ML estimates for real and hypothetical materials (not calculations):

crystal & theory & remark & φ$_{Bn}$ [eV] \\
\hline
Pnma Cr3C2(001) on P63cm GdInO3(10-10) & ML-r²SCAN+rVV10 with HSE06 band edges & this method failed a lab check; 4f levels left out & 0.29 \\
orthorhombic ScGe$_2$(010)/monoclinic Lu$_2$Si$_2$O$_7$(010) interface, lattice match 2 & ML-r²SCAN+rVV10 with HSE06 band edges & this method failed a lab check & 1.71 \\
Fm-3m NdS(100) on P63/mmc BaAgP(10-10) & ML-r²SCAN+rVV10 with HSE06 band edges & this method failed a lab check; 4f levels left out & 0.21 \\
cubic Rh(100)/hexagonal CrSi$_2$(10$\bar{1}$0) interface & ML-r²SCAN+rVV10 with HSE06 band edges & this method failed a lab check & 1.20 \\
cubic CoSi$_2$(110)/AuSe$_2$(110) [Pa$\bar{3}$] interface & ML-r²SCAN+rVV10 with HSE06 band edges & this method failed a lab check & 0.45 \\
cubic ThP(100)/tetragonal SnF$_4$(001) interface & ML-r²SCAN+rVV10 with HSE06 band edges & this method failed a lab check & -0.06 \\
hexagonal Ta$_5$N$_6$(10$\bar{1}$0)/hexagonal AlN(11$\bar{2}$0) interface & ML-r²SCAN+rVV10 with HSE06 band edges & this method failed a lab check & 2.65 \\
tetragonal ZrH$_2$(112)/tetragonal ZrSiO$_4$(110) interface & ML-r²SCAN+rVV10 with HSE06 band edges & this method failed a lab check & 1.30 \\